ML-HSE06 predicts that a tellurium-on-gallium antisite defect in GaAgTe2 (I-42d, no. 122) (remark: further charges may be stable) has a (+/0) donor level above the valence band of 0.42 eV.
an ML model of a dielectric-dependent hybrid+SOC predicts that the AgSbO3–Ba0.5Ca0.5HfO3 heterointerface, pseudomorphic on BaTiO3(001) (remark: this method failed a lab check) has a ΔE_v (AgSbO3 relative to Ba0.5Ca0.5HfO3) of 0.95 eV.